Estimates, from a fitted model

Each compound, then its ML-estimated band gap [eV]
Ge5Mn4S14 = 2.4
VTb0.44Lu0.56O4 = 3.6
B0.91In0.09P = 2.0
Sr1.74Ca0.26NiWO6 = 3.1
Ga2Mn0.7Se4Zn0.3 = 2.5
Fe0.63H1.37 = 2.3
Fe0.6Ru1.4O3 = 0.75
BaHoAgS3 = 2.5
Eu2FeOS6Si2 = 2.1
ErTa2Al0.25Ga0.75O8 = 4.7
Yb2ZnSe4 = 1.8
BeCu2GeS4 = 2.5
Zn0.9Mn0.1F2 = 7.1
AuBr3Tl (I4/mmm) = 1.3
KLi2Sb = 1.5
Br4FeLa2S2 = 2.2
BaBr5O12Pr3W = 3.4
HgSc2Se4 = 1.0
BiCl6Cs2Rb = 3.3
Cu0.99La0.01O = 1.3
BCdSe3 = 2.2
Ca4P3 (Pbam) = 1.5
O4SbY (C2/c) = 4.3
KB3O5 = 6.9